Predictions of a model fitted to DFT (not calculations)

With ML-r2SCAN+rVV10 with HSE06 band edges, we obtain for P4/nmm SnO(001) on F-43m SiC(100) a conduction-band offset (film minus the substrate) of -0.43 eV.
With ML-r2SCAN+rVV10 with HSE06 band edges, we obtain for the Fm-3m KBr(100)/I-4 Cu2ZnSnSe4(001) interface, lattice match 2 a conduction-band offset (film minus the substrate) of 2.37 eV.
Calculations on the Fm-3m BaF2(110)/I-42m Cu2ZnGeS4(110) interface with ML-r2SCAN+rVV10 with HSE06 band edges yield a conduction-band offset (film minus the substrate) of 3.32 eV.
Calculations on Fm-3m PbS(100) on Pnnm FeSe2(101) with ML-r2SCAN+rVV10 with HSE06 band edges yield a conduction-band offset (film minus the substrate) of -0.86 eV.
With ML-r2SCAN+rVV10 with HSE06 band edges, we obtain for the F-43m AlP(110)/F-43m Li2AgSb(110) interface a conduction-band offset (film minus the substrate) of -0.44 eV.
Calculations on the P3121 GeO2(10-10)/F-43m InAs(110) interface, lattice match 2 with ML-r2SCAN+rVV10 with HSE06 band edges yield a conduction-band offset (film minus the substrate) of 1.92 eV.
Calculations on the Pm-3m SrMnO3(110)/I4/mmm Sr4P2O(001) interface with ML-r2SCAN+rVV10 with HSE06 band edges yield a conduction-band offset (film minus the substrate) of -1.63 eV.
With ML-r2SCAN+rVV10 with HSE06 band edges, we obtain for C2/m Y2Si2O7(110) on P3121 Se(10-10) a conduction-band offset (film minus the substrate) of 2.82 eV.
Calculations on R-3m NaLuS2(0001) on I41/a CaWO4(001) with ML-r2SCAN+rVV10 with HSE06 band edges yield a conduction-band offset (film minus the substrate) of 2.10 eV.
With ML-r2SCAN+rVV10 with HSE06 band edges, we obtain for the I41/a ZrGeO4(001)/Pnma LaBO3(101) interface a conduction-band offset (film minus the substrate) of -1.71 eV.
Calculations on Pnma YAlO3(001) on Pmn21 Te2SO7(010) with ML-r2SCAN+rVV10 with HSE06 band edges yield a conduction-band offset (film minus the substrate) of 4.29 eV.
Calculations on the Ima2 Ba2In2O5(100)/Fm-3m CaTe(100) interface with ML-r2SCAN+rVV10 with HSE06 band edges yield a conduction-band offset (film minus the substrate) of -0.39 eV.